Surrogate-model predictions

Task: estimate the ML-estimated hybrid DFT (HSE06) result for the barium-vacancy pair (BaZr–VHf) in ordered Hf0.5Zr0.5O2 (space group Pc, #7) (compositionally ordered alloy).
Answer: binding energy E_b for Fermi level at the host's own trapped hole's level (energy cost of separating the pair) 1.77 eV

Task: estimate the ML-hybrid DFT (HSE06) result for the antimony-iron pair (Sb_{C}–Fe_{i}) in 4H-silicon carbide (space group P6_3mc, #186).
Answer: binding energy E_b for (Sb_{C}–Fe_{i}) (q = +3) from Sb_{C} (q = +1) + Fe_{i} (q = +2) (energy cost of separating the pair) -0.69 eV

Task: estimate the ML-hybrid DFT (HSE06) result for the vacancy-chromium pair (Vac_{O}–Cr_{i}) in HfO2 (hafnia) (space group Pca2_1, #29).
Answer: binding energy E_b for (Vac_{O}–Cr_{i}) (q = +5) from Vac_{O} (q = +2) + Cr_{i} (q = +3) (energy cost of separating the pair) -0.6 eV

Q: What does ML-predicted hybrid DFT (HSE06) give for the bismuth-sodium pair (Bi_{Si}–Na_{i}) in diamond cubic silicon?
A: The binding energy E_b for Fermi energy at mid-gap (energy cost of separating the pair) is -0.34 eV.

Q: What does ML-estimated hybrid DFT (HSE06) give for C on Ga's site next to interstitial Fe in wurtzite GaN (space group P63mc)?
A: The binding energy E_b for (C_{Ga}–Fe_{i}) (q = +3) from C_{Ga} (q = +1) + Fe_{i} (q = +2) (energy cost of separating the pair) is 0.9 eV.

Q: What does ML-estimated hybrid DFT (HSE06) give for the tungsten-yttrium pair (WZn–YZn) in InGaZnO4 (IGZO) (space group P2/m, #10) (compositionally ordered alloy)?
A: The binding energy E_b for (W_{Zn}–Y_{Zn}) (q = +5) from W_{Zn} (q = +4) + Y_{Zn} (q = +1) (energy cost of separating the pair) is -1.06 eV.

Q: What does ML-hybrid DFT (HSE06) give for the scandium-silicon pair (ScGa–SiGa) in zincblende gallium(III) arsenide?
A: The binding energy E_b for (Sc_{Ga}–Si_{Ga}) (q = +1) from Sc_{Ga} (q = 0) + Si_{Ga} (q = +1) (energy cost of separating the pair) is 0.03 eV.

Q: What does ML-estimated hybrid DFT (HSE06) give for the yttrium-zirconium pair (YSi–ZrSi) in beta-silicon nitride?
A: The binding energy E_b for (Y_{Si}–Zr_{Si}) (q = 0) from Y_{Si} (q = 0) + Zr_{Si} (q = 0) (energy cost of separating the pair) is 0.23 eV.

Q: What does estimated hybrid DFT (HSE06) give for the silver-titanium pair (AgAl–TiAl) in sapphire (aluminum oxide)?
A: The binding energy E_b for (Ag_{Al}–Ti_{Al}) (q = 0) from Ag_{Al} (q = -1) + Ti_{Al} (q = +1) (energy cost of separating the pair) is 0.79 eV.

Task: estimate the ML-predicted hybrid DFT (HSE06) result for the gallium-chlorine pair (Ga_{N}–Cl_{i}) in wurtzite aluminum nitride.
Answer: binding energy E_b for (Ga_{N}–Cl_{i}) (q = +1) from Ga_{N} (q = 0) + Cl_{i} (q = +1) (energy cost of separating the pair) 1.43 eV

Task: estimate the ML-predicted hybrid DFT (HSE06) result for the aluminum-chromium pair (Al_{Zr}–Cr_{i}) in baddeleyite (zirconium dioxide).
Answer: binding energy E_b for neutral pair from neutral constituents (energy cost of separating the pair) 4.04 eV

Q: What does surrogate hybrid DFT (HSE06) give for the fluorine-manganese pair (F_{i}–Mn_{i}) in wurtzite zinc(II) oxide?
A: The binding energy E_b for neutral pair from neutral constituents (energy cost of separating the pair) is 2.49 eV.